Surrogate-model predictions

corundum aluminium oxide in R-3c, diffusion of Al-site Ag via Al vacancies, q = -5 by surrogate hybrid DFT (HSE06) -> migration barrier 2.32 eV
rock-salt zirconium mononitride in Fm-3m, diffusion of Zr-site Nb via Zr vacancies by estimated DFT (r2SCAN) -> migration barrier 4.34 eV